# Properties predicted by machine learning for real and hypothetical materials (not calculations)

According to ML-r²SCAN, trigonal Li2BHO2 [P-3m1] has a predicted band gap of 5.69 eV. At the ML-HSE06 + SOC level, AlP0.375Sb0.625/InP on InP(110) (remark: this method failed a lab check) shows a hole barrier from the first layer into the second of 0.49 eV. According to ML-r2SCAN+rVV10 with HSE06 band edges, ML arsenene contacted by Mg(0001) (remark: this method failed a lab check) has an electron barrier of 0.56 eV. At the ML-HSE level, a (013)-oriented monoclinic Zn5CdSe4S2 surface [P21/c] (from the bulk band edges) shows an ionization energy of 6.36 eV. At the ML-r2SCAN+rVV10 level, Rb4NaCuO3 [Immm] shows a hole mass of 7.6 m_e. At the ML-r²SCAN level, Ba4CaCl2O12 [C2/m] shows a predicted band gap of 3.75 eV. According to ML-r²SCAN, non-crystalline Ge11Si19Te70 (remark: a learned potential made the glass) has a static dielectric constant of 15.6. At the ML-r²SCAN level, K2Na2Y3InO8 [R-3m] shows a formation energy of -2.71 eV per atom. According to ML-r2SCAN+rVV10, a two-layer CAs slab (remark: this method failed a lab check) has a work of separation of 0.302 J/m². According to ML-HSE, SrCN2 [P63/mmc] has an electronic permittivity of 2.90. According to ML-r²SCAN, hexagonal Zr6VGe2 [P-62m] has a shear modulus of 54 GPa. At the ML-r²SCAN level, Ti8Si2Sb [C2/m] shows a shear modulus of 61 GPa. According to ML-r2SCAN on a learned potential's paths, migration of the S vacancy in orthorhombic La6SbS4 [Cmcm] (path: the easiest) has a migration barrier of 2.32 eV. According to ML-r2SCAN+U and HSE06, Li2ScNb4FeO14 [P2/m] has a static dielectric constant of 41.2. According to ML-r²SCAN, monoclinic SrZn3(P2O7)2 [P21/c] has a hole mass of 8.2 m_e. According to ML-r²SCAN, KLaNi4As4 [P4/mmm] has a bulk modulus of 59 GPa. According to ML-r2SCAN+rVV10, amorphous Si50Nb30Y20 oxynitride with 49% N (remark: a learned potential made the glass) has a formation energy of -2.19 eV/atom. At the ML-r²SCAN level, orthorhombic ScPdB [Cmmm] shows a plasma frequency of 4.53 eV. According to ML-r2SCAN+rVV10 with HSE06 band edges, In(101)/CaWO4(001) has an electron barrier of 0.92 eV. According to ML-r²SCAN, the (0001) surface of NaHgSiO3 [R-3m] has a surface energy of 0.54 J/m². At the ML-r2SCAN+U level, Zn3Ba2Mn4O12 [C2/c] shows a formation energy of -2.17 eV per atom. According to ML-r²SCAN, a-HfO2 with a Pt3Ba overlayer (remark: a learned potential made the glass) has a unrelaxed work of separation of 1.78 J/m². At the ML-HSE06 + SOC level, the interface of In0.3125Ga0.6875As0.3125Sb0.6875 with In0.4375Al0.5625As0.6875Sb0.3125, pseudomorphic on GaSb(001) (remark: this method failed a lab check) shows an electron barrier from the first layer into the second of 0.29 eV. At the ML-r2SCAN+rVV10 with HSE06 band edges level, Fm-3m Ag(111) on Fm-3m BaS(100) (remark: this method failed a lab check) shows an electron barrier of 0.78 eV.